Surrogate-model predictions

| Compound | Space group | Case | Theory | Remark | Result |
|---|---|---|---|---|---|
| alpha-quartz SiO2 | P3221 | interstitial Cu next to interstitial H | surrogate HSE06 | shallow levels aren't counted | (+2/+3) level relative to the valence band maximum 0.67 eV |
| ordered Hf0.5Zr0.5O2 | Pc, #7 | Cu_Hf-Ba_Hf pair, an ordered alloy | ML-predicted HSE06 | shallow levels aren't counted | (-4/-3) level relative to the valence band maximum 2.49 eV |
| h-BN | - | P_N-Cl_N pair | ML-predicted HSE06 | shallow levels aren't counted | (-1/0) level relative to the valence band maximum 5.17 eV |
| ferroelectric orthorhombic HfO2 | - | Li_i-H_i pair | ML-predicted HSE06 | shallow levels aren't counted | (-2/0) level relative to the valence band maximum 5.56 eV |